Surrogate-model predictions

Task: estimate the ML-predicted HSE06 result for the nearest-neighbour configuration of substitutional Si on the Hf site and the Se-on-O substitution in monoclinic HfO2 (remark: shallow levels aren't counted).
Answer: E(+4/+2) − E_VBM 1.63 eV